Estimates, from a fitted model

Columns: ML-estimated formation enthalpy [eV/atom]; ML-estimated bulk modulus [GPa]; ML-estimated volume per atom [Å³]
Ni(AlF4)2 is -3.37 71 11.33
BaFe(TiO3)2 (C2/c) is -3.00 132 12.10
NbAl1.55Cu0.45 is -0.47 159 15.37
FeBrO is -1.25 32.6 18.41
Sb2C is 0.43 48.9 20.7
YP2 is -1.18 82 20.0
Te2Pb2SeO8 is -1.18 38.0 16.43
CoCl3 (cobalt(III) chloride) is -0.87 23.1 21.5
Ga4HfO8 is -2.59 167 11.44
InF4 is -2.28 32.1 13.41
Sr1.85Ca0.15Si is -0.44 33.5 33.0
TaZr is -0.04 128 20.5
GdB3 is -0.59 150 11.74
SnNCl is -0.50 40.2 19.07
LaB2BrO4 is -2.94 74 14.16
NdTl3Fe9Te13 is -0.33 29.0 26.5